| Crystal | Symmetry | Theory | D(E_F) with spin-orbit interaction [per eV per atom] |
|---|---|---|---|
| Cu2CoIrO6 | P-6m2 | ML-r2SCAN | 0.355 |